# Predictions of a model fitted to DFT for possibly hypothetical materials (not first-principles results)

Within ML-r²SCAN, amorphous Al<sub>0.42</sub>Mg<sub>0.32</sub>Te<sub>0.26</sub>O<sub>1.47</sub> (remark: a learned potential made the glass) is found to have an ε(0) of 11.0.